ML-r²SCAN with HSE06 band edges predicts that a bromine-on-oxygen substitution in barium indium oxide in Ima2 (in the growth that favours it most) (remark: further charges may be stable) has a defect formation energy at mid-gap of 1.27 eV. an ML model of the study of a defect (r²SCAN, against HSE06's band edges) predicts that a hydrogen interstitial in barium metatitanate in Amm2 (remark: further charges may be stable) has an E_f(defect) at E_F = (E_V + E_C)/2 for the most favorable chemical potentials of 0.50 eV. ML-r²SCAN with HSE06 band edges predicts that antisite sulfur on the aluminum sublattice in calcium thioaluminate in Fddd (in the growth that favours it most) (remark: further charges may be stable) has a defect formation energy at mid-gap of 1.83 eV. ML-r²SCAN with HSE06 band edges predicts that a fluorine-on-oxygen substitution in W₄Hf₃O₁₂ in P-1 (in the growth that favours it most) (remark: further charges may be stable) has a defect formation energy at mid-gap of 1.02 eV. ML-r²SCAN+rVV10 with HSE06 band edges gives a hydrogen interstitial in arsenious sulfide in P-1 (in the growth that favours it most) (remark: further charges may be stable) a defect formation energy at mid-gap of 1.42 eV. ML-r²SCAN with HSE06 band edges gives interstitial oxygen in SrMgAl₂O₅ in P2₁/c (in the growth that favours it most) (remark: further charges may be stable) a defect formation energy at mid-gap of 1.89 eV. ML-r²SCAN with HSE06 band edges predicts that interstitial carbon in carborundum in P3m1 (in the growth that favours it most) (remark: further charges may be stable) has a defect formation energy at mid-gap of 6.17 eV. ML-r²SCAN with HSE06 band edges predicts that an antimony-on-tin substitution in Sr₄Ca₆Sn₅ in Pnma (in the growth that favours it most) (remark: further charges may be stable) has a defect formation energy at mid-gap of -0.01 eV. ML-r²SCAN with HSE06 band edges predicts that a silicon-on-nickel substitution in Ba₄Ni₃O₁₀ in I-43m (in the growth that favours it most) (remark: further charges may be stable) has a defect formation energy at mid-gap of 1.61 eV. ML-r²SCAN+rVV10 with HSE06 band edges gives interstitial N in TiNBr in R-3m (in the growth that favours it most) (remark: further charges may be stable) a defect formation energy at mid-gap of 3.45 eV. ML-r²SCAN with HSE06 band edges gives a vacant potassium site in potassium yttrium tetrafluoride in P3₁ (in the growth that favours it most) (remark: further charges may be stable) a defect formation energy at mid-gap of -1.50 eV. ML-r²SCAN+rVV10 with HSE06 band edges predicts that antisite ruthenium on the fluorine sublattice in Bi₃Ru₃F₂₃ in Fmmm (in the growth that favours it most) (remark: further charges may be stable) has a defect formation energy at mid-gap of 2.75 eV. ML-r²SCAN with HSE06 band edges predicts that a calcium-on-lithium substitution in LiAgGa₂S₄ in I-4 (in the growth that favours it most) (remark: further charges may be stable) has a defect formation energy at mid-gap of 1.07 eV. an ML model of the study of a defect (r²SCAN+rVV10, against HSE06's band edges) predicts that C on Sb's site in Sb2Te3 in R-3m (remark: further charges may be stable) has an E_f(defect) at E_F = (E_V + E_C)/2 for the most favorable chemical potentials of 2.60 eV. ML-r²SCAN+rVV10 with HSE06 band edges predicts that a vacant germanium site in K₃Na₂AlGe₂S₈ in P-1 (in the growth that favours it most) (remark: further charges may be stable) has a defect formation energy at mid-gap of 1.41 eV. ML-r²SCAN+rVV10 with HSE06 band edges predicts that a lithium-on-mercury substitution in cinnabar-type mercury(II) telluride (in the growth that favours it most) (remark: further charges may be stable) has a defect formation energy at mid-gap of 0.20 eV. ML-r²SCAN with HSE06 band edges gives Li on Sr's site in Sr6ZrO8 in Fm-3m (in the growth that favours it most) (remark: further charges may be stable) a defect formation energy at mid-gap of 0.26 eV. ML-r²SCAN with HSE06 band edges gives a vanadium-on-gallium substitution in Cu₂FeGaS₄ in I-42m (in the growth that favours it most) (remark: further charges may be stable) a defect formation energy at mid-gap of 0.67 eV. ML-r²SCAN with HSE06 band edges predicts that antisite potassium on the arsenic sublattice in K₂Na₂CdSbAs in R3m (in the growth that favours it most) (remark: further charges may be stable) has a defect formation energy at mid-gap of 1.66 eV. ML-r²SCAN+rVV10 with HSE06 band edges predicts that a vacant yttrium site in AgYP₂Se₆ in P-31c (in the growth that favours it most) (remark: further charges may be stable) has a defect formation energy at mid-gap of 0.51 eV. ML-r²SCAN+rVV10 with HSE06 band edges gives a vacant phosphorus site in Ba₃MnSiSb₂P₉ in P2₁ (in the growth that favours it most) (remark: further charges may be stable) a defect formation energy at mid-gap of 0.88 eV. ML-r²SCAN with HSE06 band edges predicts that antisite carbon on the aluminum sublattice in hexagonal Al₄SiC₄ (in the growth that favours it most) (remark: further charges may be stable) has a defect formation energy at mid-gap of 2.86 eV. ML-r²SCAN+rVV10 with HSE06 band edges predicts that a vacant indium site in GaInS₃ in Pnma (in the growth that favours it most) (remark: further charges may be stable) has a defect formation energy at mid-gap of 2.40 eV. ML-r²SCAN with HSE06 band edges gives Er on Sr's site in Sr2PO3N in Pnma (in the growth that favours it most) (remark: further charges may be stable) a defect formation energy at mid-gap of 0.87 eV. ML-r²SCAN with HSE06 band edges gives a vanadium-on-aluminum substitution in aluminium tetraoxycarbide in Cmc2₁ (in the growth that favours it most) (remark: further charges may be stable) a defect formation energy at mid-gap of 3.10 eV. ML-r²SCAN with HSE06 band edges gives interstitial oxygen in BiScV₂O₈ in P-3m1 (in the growth that favours it most) (remark: further charges may be stable) a defect formation energy at mid-gap of 2.08 eV. ML-r²SCAN with HSE06 band edges predicts that a chlorine-on-oxygen substitution in hafnium molybdate in C2/c (in the growth that favours it most) (remark: further charges may be stable) has a defect formation energy at mid-gap of 0.67 eV. an ML model of the study of a defect (r²SCAN, against HSE06's band edges, with one trapped carrier's self-interaction removed) gives N on O's site in Pb5Ti7O24 in Pc (remark: further charges may be stable) an E_f(defect) at E_F = (E_V + E_C)/2 for the most favorable chemical potentials of 4.19 eV. ML-r²SCAN+rVV10 with HSE06 band edges predicts that Nb vacancy in Fr5Nb2S4Cl9 in Immm (in the growth that favours it most) (remark: further charges may be stable) has a defect formation energy at mid-gap of 1.58 eV. ML-r²SCAN with HSE06 band edges gives a silicon-on-phosphorus substitution in RbP₁₀ in Cmc2₁ (in the growth that favours it most) (remark: further charges may be stable) a defect formation energy at mid-gap of 1.22 eV. ML-r²SCAN with HSE06 band edges gives a potassium-on-barium substitution in barium magnesium tetrafluoride in Cmc2₁ (in the growth that favours it most) (remark: further charges may be stable) a defect formation energy at mid-gap of -1.83 eV. ML-r²SCAN with HSE06 band edges gives an indium-on-tin substitution in Li₂CdSnS₄ in Pmn2₁ (in the growth that favours it most) (remark: further charges may be stable) a defect formation energy at mid-gap of 0.53 eV.